A fitted model's guesses for real and hypothetical materials (not first-principles results)

LaCa₂PN₄ (I4̄2m, #121), (101) surface plane, from the bulk band edges
functional: ML-r²SCAN
ionization potential: 2.2 eV